Estimates, from a fitted model

For each compound: ML-estimated thermal conductivity [W/(cm K)]; ML-estimated average atomic volume [Å³]; ML-estimated Debye temperature [K]; ML-estimated formation enthalpy [eV/atom]; ML-estimated highest zone-center phonon frequency [meV]
K2O3Ti | 0.0232 16.61 368 -2.69 98
Mg2Ge0.74Si0.26 | 0.0390 21.6 497 -0.33 34
LaRuSe4Tl | 0.0074 25.5 175 -1.02 32
BeAl1.95Cr0.05O4 | 0.238 8.25 1026 -3.39 110
Na2W3SO12 | 0.0172 13.55 284 -2.05 140
Cd0.41Mn0.59Te | 0.0166 31.0 165 -0.48 23
Y0.3Al0.7N | 0.066 11.92 655 -1.65 100
Zr0.86Ti0.14CoSb | 0.113 18.38 394 -0.76 33
rhombohedral KSe2Y (R-3m) | 0.0328 28.6 256 -2.02 25
ZnGeP1.72As0.28 | 0.131 20.3 408 -0.27 50
Ag11Sb5Zn2 | 0.218 19.69 172 -0.02 21
LiSiSbO | 0.0437 18.20 287 -1.19 100
Li0.6Sn1.84Ba0.16As2 | 0.0290 25.2 237 -0.33 39
LiBiSe2 (Fm-3m) | 0.0083 23.9 204 -0.72 25
PtS6Ta2 | 0.149 19.25 236 -0.92 51
Nb0.95Ti0.05S2 | 0.059 19.37 305 -1.20 51
Ho3K5S15Si3Ti | 0.0090 24.8 255 -1.62 71
CaF3K | 0.0444 16.75 419 -3.74 47
K2Pd3S4 | 0.0224 22.9 183 -0.78 48
CeCo4Sb12 | 0.0286 22.4 298 -0.29 32
Ag7NbTe6 | 0.00342 26.8 143 -0.21 27
CeP2Ru2 | 0.099 16.44 353 -1.08 52
KIn0.99Al0.01Te2 | 0.0088 34.1 151 -0.81 25
Cl10Si2Tm | 0.0095 28.9 165 -1.75 73